Estimates for ideal, clean interfaces

the ErMg(111)/Ti2O(01-11) interface was studied in ML-predicted r2SCAN+rVV10, where its interfacial work of separation equals 2.4 J/m².
Within ML-predicted r2SCAN+rVV10, Fm-3m SrO(100) on P4/nmm AgLaOS(001) is found to have an interfacial work of separation of 1.17 J/m².
I4/mmm TiGa3(112) on R-3m CdCN2(01-12) was studied in ML-predicted r2SCAN+rVV10 (remark: this method failed a lab check: work of separation), where its interfacial work of separation equals 1.17 J/m².
Within ML-predicted r2SCAN+rVV10, P4/mmm CoPt(101) on Pm-3m TbHg(111) is found to have an interfacial work of separation of 3.37 J/m².
Within ML-predicted r2SCAN+rVV10, the YGe(010)/Bi2O2Se(101) interface (remark: this method failed a lab check: work of separation) is found to have an interfacial work of separation of 1.33 J/m².
P4/nmm AgLaOS(102) on F-43m GaP(100) was studied in ML-predicted r2SCAN+rVV10, where its interfacial work of separation equals 1 J/m².
Within ML-predicted r2SCAN+rVV10, a film of Ag(111) on LiGaO2(010) (β-NaFeO2 type) (remark: this method failed a lab check: a work of adhesion's change between two substrates) is found to have an interfacial work of separation of 0.86 J/m².
Within ML-predicted r2SCAN+rVV10, the CuInTe2(001)/Ba3In2O6(001) interface is found to have an interfacial work of separation of 0.67 J/m².
the Be(0001)/Pd13Te3(111) interface was studied in ML-predicted r2SCAN+rVV10, where its interfacial work of separation equals 3.49 J/m².
the YGe3(010)/CaF2(110) interface was studied in ML-predicted r2SCAN+rVV10 (remark: this method failed a lab check: work of separation), where its interfacial work of separation equals 1.25 J/m².
the A15 W(100)/PmPo(100) interface was studied in ML-predicted r2SCAN+rVV10, where its interfacial work of separation equals 2.42 J/m².
Within ML-predicted r2SCAN+rVV10, the Sr2Nb5O9(001)/AgLaOS(001) interface (remark: this method failed a lab check: work of separation) is found to have an interfacial work of separation of 1.47 J/m².
Within ML-predicted r2SCAN+rVV10, Cmce Ga(001) on I4/mmm MoSi2(101) is found to have an interfacial work of separation of 2.16 J/m².
Within ML-predicted r2SCAN+rVV10, a film of AgMg(110) on LiTaO3(10−10) (lithium niobate type) (remark: this method failed a lab check: a work of adhesion's change between two substrates) is found to have an interfacial work of separation of 0.94 J/m².
the InAs(100)/BaZrO3(100) interface was studied in ML-predicted r2SCAN+rVV10, where its interfacial work of separation equals 1.11 J/m².
the Ni3Si(111)/TaO2(100) interface was studied in ML-predicted r2SCAN+rVV10, where its interfacial work of separation equals 1.69 J/m².
Within ML-predicted r2SCAN+rVV10, the VTc(111)/PbSe(111) interface (remark: this method failed a lab check: work of separation) is found to have an interfacial work of separation of 2.69 J/m².
the BaMg2Sb2(10-11)/WSe2(0001) interface was studied in ML-predicted r2SCAN+rVV10, where its interfacial work of separation equals 0.34 J/m².
Within ML-predicted r2SCAN+rVV10, the Hf3Ge(100)/Ba3GeO(010) interface (remark: this method failed a lab check: work of separation) is found to have an interfacial work of separation of 1.5 J/m².
the Mo2N(101)/Ta(110) interface was studied in ML-predicted r2SCAN+rVV10, where its interfacial work of separation equals 4.72 J/m².
Cmcm Pd3Te2(010) on Fm-3m YSe(100) was studied in ML-predicted r2SCAN+rVV10, where its interfacial work of separation equals 2.05 J/m².
Pm-3m TiIr3(111) on Fm-3m Co2FeAl(100) was studied in ML-predicted r2SCAN+rVV10, where its interfacial work of separation equals 4.55 J/m².
the SrF2(110)/YN(100) interface was studied in ML-predicted r2SCAN+rVV10, where its interfacial work of separation equals 0.56 J/m².
the LiPd(0001)/Pt(100) interface was studied in ML-predicted r2SCAN+rVV10, where its interfacial work of separation equals 4.18 J/m².